Values estimated by a neural network for materials that may not exist

At the ML-HSE06 level, Zr₂₆O₄₉Se₃ [#1] shows a predicted bandgap of 3.11 eV.
At the ML-HSE06 level, Nd₉Al₃ZnGe₃S₂₅ [#146] (remark: 4f levels left out) shows a predicted bandgap of 3.05 eV.
According to ML-HSE06, B24H16P2 [C2] has a predicted bandgap of 4.45 eV.
According to ML-HSE06, InAs₂Te [#12] has a predicted bandgap of 0.00 eV.
According to ML-HSE06, Rb₂TlCd₂Cl₇ [#139] has a predicted bandgap of 4.19 eV.
At the ML-HSE06 level, TiGeN [#166] shows a predicted bandgap of 0.00 eV.
At the ML-HSE06 level, Mn7Cr7Cu4Si2 [Fmm2] shows a predicted bandgap of 0.00 eV.
At the ML-HSE06 level, Sc₄SnP [#15] shows a predicted bandgap of 0.00 eV.
According to ML-HSE06, TlKCaS₃ [#63] has a predicted bandgap of 2.12 eV.
According to ML-HSE06, Li₄Mn(AlO₃)₂ [#58] has a predicted bandgap of 3.82 eV.
At the ML-HSE06 level, GeNbSe₄ [#65] shows a predicted bandgap of 0.00 eV.
According to ML-HSE06, CsKRb₁₅Bi₇Au₄ [#12] has a predicted bandgap of 1.16 eV.